# Surrogate-model predictions for possibly hypothetical materials (not simulated directly)

Calculations on Ba6Ca4Pd3Br2O24 (space group I4_1/amd) with ML-DFT (r2SCAN) yield a mean electron effective mass of 4.1 electron masses.